1. ZrYS3 [Cmcm, No. 63]: ML-r2SCAN Poisson's ratio ν 0.285
2. C2H6KN4O4As [Fdd2, No. 43]: ML-r²SCAN+rVV10 Poisson's ratio ν 0.301
3. LaSiInGa2 [P4/nmm, No. 129]: ML-r2SCAN Poisson's ratio ν 0.332
4. Cu3Sb [P4/mmm, No. 123]: ML-r²SCAN+rVV10 Poisson's ratio ν 0.377
5. BiHoTe3 [R3m, No. 160]: ML-r²SCAN+rVV10 Poisson's ratio ν 0.241
6. GaAu3La4 [Amm2, No. 38]: ML-r2SCAN Poisson's ratio ν 0.395
7. AuMn2C [P63/mmc, No. 194]: ML-r2SCAN Poisson's ratio ν 0.293
8. Zn2Ir3V [P4/mmm, No. 123]: ML-r2SCAN Poisson's ratio ν 0.321
9. Al2Ga9Y3 [Immm, No. 71]: ML-r2SCAN Poisson's ratio ν 0.285
10. YZrCu5AsIr [P213, No. 198]: ML-r2SCAN Poisson's ratio ν 0.351
11. TaAuPtO6 [P-31c, No. 163]: ML-r2SCAN Poisson's ratio ν 0.351
12. CuIr2Ta [I4/mmm, No. 139]: ML-r2SCAN Poisson's ratio ν 0.322
13. InGa4Au3La2 [P6422, No. 181]: ML-r2SCAN Poisson's ratio ν 0.325
14. ScZrRhAu [P4mm]: ML-r2SCAN Poisson's ratio ν 0.405
15. Rh3Pd5IrZr3Mg2 [Pmm2, No. 25]: ML-r2SCAN Poisson's ratio ν 0.332
16. Yb6P3Cl5 [C2/m]: ML-r2SCAN Poisson's ratio ν 0.243